LaHf3Ru2 (space group P4/mmm) | ML-DFT (r2SCAN) | interband ε2 (0.5 eV): 52
ORu2B (space group P312) | ML-DFT (r2SCAN) | interband ε2 (0.5 eV): 43.1
Y3Pt8Sn (space group R3m) | ML-DFT (r2SCAN) | interband ε2 (0.5 eV): 71
Ba4Ho10Ir6PdAu2 (space group P-6m2) | ML-DFT (r2SCAN) | interband ε2 (0.5 eV): 60